# Estimates from a network trained on simulations for known or invented materials

Dy$_{0.8}$Si$_{0.2}$O$_{1.6}$ deposited on 4H-SiC by ML-r2SCAN with hybrid band edges (remark: a learned potential made the glass; this method failed a lab check; 4f levels left out) => conduction band step from 4H-SiC to Dy$_{0.8}$Si$_{0.2}$O$_{1.6}$ 0.64 eV